# Machine-learning estimates (not simulated directly)

ML-r2SCAN with HSE06 band edges gives the point defect V_Sr in SrSnO3 (strontium stannate) in I-4m2, tetragonal (in the growth limit that most favours this defect) (remark: further charges may be stable) an energy of defect formation with the Fermi level at the gap centre of 3.2 eV. ML-HSEsol gives ordered Mg0.75Cd0.25S in Cmmm, orthorhombic an estimated VBM–CBM gap of 2.9 eV.